Surrogate-model predictions

Within ML-estimated r²SCAN+rVV10, rhombohedral KLaO2(10-14)/cubic BAs(110) is found to have a work of separation (WoS) of 0.55 J m-2.
Within ML-estimated r²SCAN+rVV10, orthorhombic Ag2BaSnSe4(010)/cubic Li2S(111) is found to have a work of separation (WoS) of 0.25 J m-2.
Within ML-estimated r²SCAN+rVV10, L10 MnPt(101)/hexagonal WN(10-10) is found to have a work of separation (WoS) of 2.3 J m-2.
Within ML-estimated r²SCAN+rVV10, Pnma Ru2Si(001) on Pm-3n Nb3Ge(100) is found to have a work of separation (WoS) of 4.59 J m-2.